# Values estimated by a neural network for materials that may not exist (not first-principles results)

barium lutetium indium selenide (Ba2LuInSe5) (space group Cmc2_1), (023) surface plane, from the bulk band edges; ML-r2SCAN+rVV10; ionization potential (IP) 5.35 eV